Read every value below as a machine-learned estimate of what the stated method would give, not as a calculation or measurement. Some random noise has been added.

As for Ni at an interstitial site at the junction of ZrVSi (relaxed from COD 9008332) and Si(110) (remark: an idealized interface), the segregation energy (energy change on moving the dopant from inside the semiconductor to its most stable interface site) with surrogate r2SCAN comes out at about -2.1 eV.
For the W (bcc)/Si(110) heterointerface hosting an extra C atom between lattice sites (remark: an idealized interface), the best-site segregation energy at the surrogate r2SCAN level of theory is -2.4 eV.
For an interstitial O atom at the junction of amorphous AlO1.29N0.14 and Si(001) (remark: an idealized interface; a learned potential made the glass), the segregation energy per dopant atom at the surrogate r2SCAN level of theory is about -1.13 eV.
The predicted interface segregation energy for Sb substituting for Si at the buried interface of Al-covered Si(110) (remark: an idealized interface), using surrogate r2SCAN, is -1.1 eV.
According to surrogate r2SCAN, the segregation energy (dopant energy at the best interface site minus that inside the semiconductor) for the ZrGe/Si(001) heterointerface hosting Se on the Si sublattice (remark: an idealized interface) equals about -3.2 eV.
System: Bi occupying one Si site at the interface of Si(001) with an overlayer of BaGe (remark: an idealized interface); functional: surrogate r2SCAN; best-site segregation energy (interface minus semiconductor interior): -1.5 eV.
For V on SiGe(001) with substitutional Sb on the Si site at the interface (remark: an idealized interface), the surrogate r2SCAN interface segregation energy (referenced to the dopant inside the semiconductor, negative if the best interface site attracts it) is about -0.7 eV.
